# Output of a DFT surrogate for known or invented materials (not first-principles results)

[ML-RPBE] Ag3Ti5P6 (#217), (100) surface plane: E_ads(O) from RPBE = -1.01 eV
[ML-r²SCAN] MgHf5C4N2 (P-3m1), (10-14) surface: DFT-r2SCAN adsorption energy of atomic chlorine = -1.56 eV
[ML-RPBE] Mn2CoRu (#44), (011) surface plane: E_ads(N) from RPBE = -0.98 eV
[ML-RPBE] ZrSb2 (#191), (10-11) surface plane: E_ads(H) from RPBE = 0.16 eV
[an ML model of the study of adsorption in HSE06 (starting from r2SCAN's structures)] Nd5NSe4 (P21/m), (211) surface: HSE06 adsorption energy of CO = -1.44 eV
[an ML model of the study of adsorption in HSE06+D4 (starting from r2SCAN's structures)] Hf2CoGe2 (#12), (20-1) surface plane: O adsorption energy (HSE06+D4) = -1.69 eV
[ML-RPBE] Pd2O2Sn (#156), (0001) surface plane: ΔE_ads(CO) at the RPBE level = -0.90 eV
[ML-r²SCAN] GeTe2 (P42/nmc), (201) surface: DFT-r2SCAN adsorption energy of atomic fluorine = -0.16 eV
[ML-RPBE] Ti3SnN (#63), (130) surface plane: E_ads(H) from RPBE = -1.01 eV
[ML-RPBE] Ti2SnSb3 (#42), (110) surface plane: E_ads(H) from RPBE = -0.26 eV
[ML-RPBE] Th12Sc3Al7Co7 (#51), (401) surface plane: ΔE_ads(CO) at the RPBE level = -2.16 eV
[ML-BEEF-vdW, on RPBE's structures] Th3Ga2Sb (Pbcm), (102) surface: E_ads(H) from BEEF-vdW = -0.74 eV